Rough figures, taken from calculations and perturbed at random.

Checked the approximate HSE06 with spin–orbit coupling electron barrier from the first layer into the second for the junction between AlGaAs (Al fraction 0.75) and Al0.9375Ga0.0625As0.875P0.125, coherently strained to (001)-oriented GaAs and got -0.24 eV.
Next is the S-Nb pair (S_O–Nb_Hf) in baddeleyite-type hafnium dioxide (remark: Nb_Hf–S_O(+7) may not be converged; a level of Nb_Hf–S_O may be missing), where approximate PBE0 puts the transition level above valence band (+7/+5) at about 0.67 eV.
For the electron barrier for rhombohedral YOF(0001) with a tetragonal HfH2(101) overlayer (remark: this method failed a lab check: a barrier's change between two metals on one substrate), the approximate r2SCAN+rVV10 with HSE06 band edges value is 1.83 eV.
Approximate HSE06 predicts the binding energy (positive if they attract) (C_O(+6) + N_O(+1) → C_O–N_O(+7)) for the N-C pair (N_O–C_O) in monoclinic hafnium dioxide (P21/c, No. 14) (remark: C_O–N_O(+7) may not be converged; the host may rearrange around C_O(+6); C_O(+6) may not be converged; a level of C_O–N_O may be missing) to be about -0.15 eV.
Method: approximate HSE06; property: binding energy (positive if they attract) (between neutral defects); structure: the Sr-Ca pair (Sr_La–Ca_La) in rhombohedral lanthanum aluminum oxide; value: about -0.13 eV.
Our approximate r2SCAN estimate of the metastable transition level above valence band (+1/0) for the La-C pair (La_Zr–C_O) in baddeleyite (zirconium oxide) is 2.21 eV.
Within approximate PBE0, the binding energy (positive if they attract) (v_N(-1) + H_i(-1) → v_N–H_i(-2)) for the H-vacancy pair (H_i–Va_N) in beta-trisilicon tetranitride (P63/m, No. 176) comes to 1.36 eV.
According to approximate r2SCAN, the segregation energy per defect for the Ir Σ9(221) GB with interstitial P at site 1 equals -2.08 eV.
Here the segregation energy (from the interior of Si) for H in an interfacial interstitial site of the Si0.5Ge0.5/Si(110) heterostructure (1.19×10¹⁴ cm⁻²) (remark: the alloy is an ordered stand-in) is given by approximate HSE06 as 0.0 eV.
System: the H-Ta pair (H_i–Ta_Hf) in ferroelectric orthorhombic hafnium dioxide; functional: approximate HSE06; metastable transition level below conduction band (+2/+1): about 1.90 eV.
According to approximate r2SCAN+rVV10, the work of separation for a tetragonal TaMoN(001)/cubic AlP(110) stack (remark: this method failed a lab check: work of separation) equals about 1.29 J/m².
Property: electron barrier; system: a Cr3Ge/SiGe(110) Schottky junction; approximate r2SCAN with HSE06 band edges value: 0.69 eV.
The approximate HSE06 with spin–orbit coupling value of the hole barrier from the first layer into the second for the junction between CdMgTe (Cd fraction 0.75) and CdSTe (Te fraction 0.875), coherently strained to (001)-oriented CdTe is about -0.2 eV.
Going by approximate HSE06, the metastable transition level below conduction band (+4/+3) for the vacancy-vacancy pair (Va_O–Va_O) in bixbyite indium sesquioxide should be 0.77 eV.
